Approximate values: calculated results with some random noise added.

Density functional theory with approximate HSE06 hybrid DFT puts the pair binding energy (isolated defects minus complex) for C_N^× + Ge_Si^× → (C_N-Ge_Si)^× for the Ge–C complex (Ge_Si–C_N) in beta-Si3N4 (P6_3/m, hexagonal) at 0.7 eV.
The approximate HSE06 hybrid DFT value of the pair binding energy (isolated defects minus complex) for n-type limit, EF = Ec for C on Al's site next to Ti on Al's site in alpha-Al2O3 (R-3c) (remark: C_Al–Ti_Al(-4) has rearranged away from the named sites; the host may rearrange around C_Al–Ti_Al(-4); the host may rearrange around C_Al(-3)) is about 1.31 eV.
This section concerns the C–C complex (C_O–C_O) in HfO2 (Pca2_1, orthorhombic) (remark: a level of C_O–C_O may be missing), whose pair binding energy (isolated defects minus complex) for C_O′ + C_O′ → (C_O-C_O)′′ in approximate PBE0 is 2.9 eV.
For the N–N complex (N_O–N_O) in rutile GeO2 (P4_2/mnm, tetragonal), the pair binding energy (isolated defects minus complex) for N_O^× + N_O^× → (N_O-N_O)^× expected from approximate r2SCAN meta-GGA is 0.13 eV.
Method: approximate PBE0; property: pair binding energy (isolated defects minus complex) for Zn_Al^• + Zn_Al^• → (Zn_Al-Zn_Al)^••; structure: the Zn–Zn complex (Zn_Al–Zn_Al) in corundum (Al2O3); value: about 0.2 eV.
For a system consisting of Zn on Ga's site next to Zn on Ga's site in β-Ga2O3 (C2/m), the approximate PBE0 pair binding energy (isolated defects minus complex) for Zn_Ga^× + Zn_Ga^× → (Zn_Ga-Zn_Ga)^× is 0.53 eV.
Our approximate HSE06 hybrid DFT estimate of the pair binding energy (isolated defects minus complex) for S_Ge^•• + F_i′ → (S_Ge-F_i)^• for S on Ge's site next to interstitial F in diamond-cubic Ge (Fd-3m) is 1.49 eV.
Question: For the Ge–Al complex (Ge_Ga–Al_Ga) in hexagonal GaN, what is the pair binding energy (isolated defects minus complex) for Al_Ga^× + Ge_Ga^• → (Al_Ga-Ge_Ga)^• in approximate HSE06 hybrid DFT? Answer: about -0.10 eV.
With the approximate HSE06 hybrid DFT functional, the pair binding energy (isolated defects minus complex) for p-type limit, EF = Ev for the N–Al complex (N_Te–Al_Zn) in ZnTe (F-43m, cubic) works out to 0.63 eV.
The approximate r2SCAN meta-GGA number for the pair binding energy (isolated defects minus complex) for F_O^• + Hf_La^• → (F_O-Hf_La)^•• of the Hf–F complex (Hf_La–F_O) in hexagonal La2O3 (P-3m1, trigonal) is about -0.06 eV.
